| crystal | symmetry | system | theory | remark | result |
|---|---|---|---|---|---|
| Cs2TlMoBr6 | Fm-3m | - | ML-r2SCAN+U+rVV10 | - | ΔEf -1.37 eV/atom |
| Ca2Ir2Zn | C2/c | - | ML-DFT-r2SCAN | - | predicted energy band gap 0.00 eV |
| MgSiN2 | I-42d | at 300 K | ML-DFT-r2SCAN | - | lattice thermal conductivity κl in the absence of isotopic disorder 68 W/(m·K) |
| Pb2NbO2(SeO3)2Cl | P21 | Nd substituting for Pb, at the chemical potential limit most favorable to the defect | ML-r2SCAN with HSE06 band edges | further charges may be stable | defect formation energy with EF halfway between the VBM and CBM 0.15 eV |
| Pt4NaAg3(111) surface | P2/m | - | ML-r2SCAN+rVV10 | - | electron work function 4.56 eV |
| ZnFe17GeBi5 | P4/mmm | neutral Bi vacancy, Bi-rich | ML-DFT-r2SCAN | - | formation energy 1.35 eV |
| a-Zr13.7Al12.6Hf10.7O53.5N9.4 | - | - | ML-r2SCAN with HSE06's shift | a learned potential made the glass; this method failed a lab check | predicted band gap energy by the Tauc method 4.09 eV |
| RbPrTe2 | R-3m | - | ML-r2SCAN+rVV10 | - | G-modulus 17.5 GPa |